# ML estimates (not calculations)

tetragonal Zr₄BiSbPt₁₈ (I4mm, No. 107)
functional: ML-r2SCAN meta-GGA
lowest Drude plasma frequency: 1.49 eV